amorphous Zr0.6Ti0.4O2 on GaN by ML-r²SCAN with hybrid band edges (remark: a learned potential made the glass; this method failed a lab check) => electron barrier height 0.91 eV
VPr2SbO8 (space group I-4m2), V and Pr on each other's sites, charge: 0 by ML-r²SCAN => formation energy of a close antisite pair 5.57 eV
Al0.7Ti0.3 metallic glass by ML-r²SCAN (remark: a learned potential made the glass) => density 3.62 g/cc
V3TaO9 (space group C2/m) by ML-r²SCAN+U (remark: without LO-TO splitting) => ω_max(Γ) 1000 cm^-1